Estimates, from a fitted model

For each compound: ML-estimated band gap energy [eV]; ML-estimated linear thermal expansion coefficient [10⁻⁶/K]; ML-estimated enthalpy of formation from the elements [eV/atom]
Si3As1.8P1.2Ir is 1.38 6.0 -0.47
CsPb0.9Sn0.1I3 is 1.63 31.8 -1.07
Cs3AsSe2.4S0.6 is 2.36 30.4 -1.12
Ba4Sb3S8F is 2.05 17.2 -1.58
Lu2Tl2Hg2TeSe5 is 1.47 12.6 -0.96
K3Cr1.85Mo0.15P3S12 is 1.53 21.6 -0.86
Na2S0.1O0.9 is 2.77 28.6 -1.44
Sr3Bi1.06N0.97O0.035S0.015 is 0.87 14.2 -1.07
Na2CuGe4O10 is 3.18 10.9 -1.88
Ge0.21Sn0.79Sb2Te4 is 0.36 19.9 -0.20
ScB5H2O10 is 6.25 10.0 -2.57
K4In9S9 is 1.77 20.9 -0.87
Li2BeZnCl6 is 6.83 28.8 -1.81
Nb3O8 is 3.28 4.3 -2.79
Eu4Ti(SO)4 is 1.25 11.8 -2.79
As8H6CrO4 is 1.65 18.8 -0.51